| Formula | Space group | System | Method | Remark | Result |
|---|---|---|---|---|---|
| rhombohedral In2Lu3P6Sc | R32, no. 155 | antisite P on the Lu sublattice, at the defect's most favorable μ limit | ML-r2SCAN with HSE06 band edges | further charges may be stable | ΔE_f(q = -1) with the Fermi energy at the VBM 3.4 eV |
| CuAlGeSe4 | I-4, #82 | - | ML-r2SCAN shifted to the HSE06 gap | - | refractive index n (λ → ∞) 2.7 |
| Sc2RuAl3 | Pm, #6 | - | ML-DFT (r2SCAN) | - | E_coh per atom 4.8 eV per atom |
| SrPtAuSn2 | P4/nmm, #129 | - | ML-DFT (r2SCAN) | - | R at λ = 633 nm 64 % |
| AuPSe3S | P1, #1 | - | ML-r2SCAN+rVV10 | - | lattice vibrational free energy at 298 K -28 meV/atom |
| CaLaRh5Ge2 | P4/mmm | - | ML-DFT (r2SCAN) | - | R at λ = 650 nm 59 % |
| AgSmSiO4 | Pnma | - | ML-DFT (r2SCAN) | - | mean acoustic wave velocity 2.9 km/s |
| Sr3Cu4Sb4 | R-3, #148 | - | ML-DFT (r2SCAN) | - | imaginary part of the dielectric constant due to interband transitions at 0.75 eV 8 |
| C22H18MoN10O14S4 | P-1, #2 | - | ML-r2SCAN+rVV10 | - | magnetic moment 0.00 μB per atom |
| SrRh2GeP | I4mm | - | ML-DFT (r2SCAN) | - | E_coh per atom 4.9 eV per atom |
| Sr5Ni2H16Ru | P2_1/m, #11 | - | ML-hybrid DFT (HSE06) | - | estimated smallest direct gap 2.5 eV |
| ThOSe | P4/nmm, #129 | T/K = 300 | ML-DFT (r2SCAN) | - | phonon frequency below which 50% of the heat is carried 65 cm⁻¹ |
| Cu3VMo8 | Immm, #71 | - | ML-DFT (r2SCAN) | - | L* value 82 |
| Bi2MoO6 | C2, #5 | - | ML-DFT (r2SCAN) | - | e⁻ polaron eff. mass 5 mₑ |
| CoAu2Te5 | P-3m1, #164 | - | ML-r2SCAN+rVV10 | - | magnetic moment 0.00 μB per atom |
| NbMoC4 | Pm, #6 | - | ML-r2SCAN+rVV10 | - | Debye characteristic temperature 811 K |